All results below come from a machine-learned surrogate that estimates what the named method would give; none is a calculation or measurement. Some random noise has been added.

The predicted binding energy of the added interstitial for S at an interstitial site added to a vacancy with three Be on neighbouring lattice sites in Ge (Fd-3m) (remark: all defects neutral), using surrogate HSE06, is 5.7 eV.
When a film of Cr(110) on ZrN(110) (rock salt structure) with 13.5 atoms/nm² of Cl at the interface (remark: this method has passed no lab check, and failed one on pairs that react) is treated with surrogate r2SCAN+rVV10, the relaxed separation work is about 2.3 J/m².
Method: surrogate HSE06; property: binding energy (separated minus paired, all defects neutral); structure: SiGe (F-43m) containing Ga at a site normally held by Ge and one Br atom in place of a host Si atom as nearest neighbours; value: 1.83 eV.
For the Ta(110)/YTaO4(010) (M′-fergusonite structure) stack with H at a coverage of 0.50 ML between the layers (remark: not checked against measurements), the relaxed separation work expected from surrogate r2SCAN is about 0.70 J/m2.
The surrogate r2SCAN data give the segregation energy per dopant atom for substitutional Sb where La3In meets Si(001) (remark: an idealized interface) as -0.98 eV.
Note on substitutional Mg on the Si site where Hf5Ge3 meets Si(110) (remark: an idealized interface): dopant segregation energy (best interface site relative to the semiconductor interior, negative if the interface is preferred) with surrogate r2SCAN is -3.2 eV.
At the surrogate r2SCAN level, the segregation energy per atom (most stable interface position minus a position inside the semiconductor) for one Mo atom in an interstitial position at the interface between MnSi (FeSi type) and SiGe(001) (remark: an idealized interface) is -2.2 eV.
Question: For the Mo3Ge/Si(111) interface with N occupying one Si site (remark: an idealized interface), what is the dopant segregation energy in surrogate r2SCAN? Answer: -2.2 eV.
Estimated solute segregation energy (energy with the dopant at its preferred interface site less that with it in the semiconductor) for Ga on a host lattice site at the buried interface of V3B2-covered Si(111) (remark: an idealized interface) (surrogate r2SCAN): -0.8 eV.
For Ru(0001) on rock salt-type MgO(001) with S at a coverage of 1/2 ML where the two meet (remark: not checked against measurements), we find the surrogate r2SCAN relaxed separation work (lower of the values for leaving the impurity on the film or on the substrate) to be 0.3 J/m2.
Surrogate r2SCAN predicts the energy of segregation (dopant at the optimal interface site minus dopant in the semiconductor) for one Sb atom in place of a host Si atom at the VIr/Si(001) interface (remark: an idealized interface) to be -1.4 eV.
The surrogate r2SCAN result for the dopant segregation energy (positive if the dopant prefers the semiconductor interior to every interface site) of the O_i defect at the interface that Ge(001) forms with amorphous HfO2 (remark: an idealized interface; a learned potential made the glass) is -0.99 eV.
